Estimates for ideal, clean interfaces

Q: What does ML-r²SCAN+rVV10 give for NiS (02-21) grown on monoclinic BiVO4 (11-1) (remark: this method failed a lab check: work of separation)?
A: The work of separation is 0.47 J/m^2.

Q: What does ML-r²SCAN+rVV10 give for Cmcm NiB(111) on Pm-3m YPt3(100)?
A: The work of separation is 4.12 J/m^2.

Task: estimate the ML-r²SCAN+rVV10 result for hexagonal La (0001) grown on YF3 (010) (remark: this method failed a lab check: work of separation).
Answer: work of separation 0.77 J/m^2

Q: What does ML-r²SCAN+rVV10 give for Nb (110) grown on K2PdCl4 (100) (remark: this method failed a lab check: work of separation)?
A: The work of separation is 1.91 J/m^2.